ML estimates for known or invented materials (not calculations):

ML-r2SCAN meta-GGA run on Y3Cd/SiO2 gate stack (remark: a learned potential made the glass) finished: unrelaxed work of separation = 3.06 J/m²
ML-r2SCAN meta-GGA run on amorphous Al0.55Si0.45O1.011N0.476 (remark: a learned potential made the glass) finished: formation energy = -2.35 eV/atom
ML-r2SCAN meta-GGA run on CaZn6Si2 in P4/mmm finished: estimated band gap = 0.00 eV
ML-r2SCAN+rVV10 run on amorphous As47Te42Se11 (remark: a learned potential made the glass) finished: formation energy = 0.10 eV/atom